Surrogate-model predictions

Compound & Symmetry & System & Functional & Remark & Result \\
\hline
monoclinic ZrO2 & - & Hf on the Zr sublattice directly beside the Ca-on-Zr substitution & ML-estimated HSE06 & - & association energy for Ca_Zr(-2) + Hf_Zr(0) → Ca_Zr–Hf_Zr(-2) 0.02 eV \\
α-Al2O3 & - & C on Al's site next to In on Al's site & ML-estimated HSE06 & shallow levels aren't counted & 0/-1 charge-state transition energy above the VBM 4.93 eV \\
diamond cubic Si & - & Cu_i-Mn_i pair & surrogate HSE06 & - & energy gain upon Cu_i(0) + Mn_i(0) → Cu_i–Mn_i(0) 0.87 eV \\
crystalline InGaZnO4, with Ga and Zn ordered in rows & - & Be on In's site next to interstitial H & estimated HSE06 & shallow levels aren't counted & transition level above valence band (+1/0) 0.28 eV \\
Hf0.5Zr0.5O2 in hafnia's polar orthorhombic form, with Hf and Zr in alternate (001) planes & - & one C atom in place of a host Hf atom paired with Na at a site normally held by Zr at nearest-neighbour distance & ML-HSE06 & shallow levels aren't counted & transition level for -1/-3 relative to the VBM 1.87 eV \\
polar orthorhombic HfO2 & - & 1NN complex of the Sr-on-Hf substitution with Br substituting for O & estimated HSE06 & shallow levels aren't counted & -1/-3 level relative to the VBM 5.44 eV \\
monoclinic gallium oxide & - & defect pair of an interstitial vanadium atom and Fe replacing Ga & ML-estimated hybrid DFT (HSE06) & shallow levels aren't counted & transition level ε(+/2+) measured from the VBM 2.78 eV \\
ZnO & P63mc & interstitially diffusing Nb with charge +2, wurtzite & surrogate HSE06 & - & migration barrier 1.01 eV \\